Estimated by a model fitted to DFT

According to ML-predicted HSE06, the 1NN complex of a vacant Zr site with Cu at a site normally held by Zr in zircon-type ZrSiO4 (remark: shallow levels aren't counted) has a transition level above valence band (-3/-5) of 2.51 eV.
At the ML-HSE06 level, N on O's site next to Sb on Al's site in alpha-Al2O3 in R-3c shows a stabilization energy of the pair in N_O(+2) + Sb_Al(+2) → N_O–Sb_Al(+4) of -1.19 eV.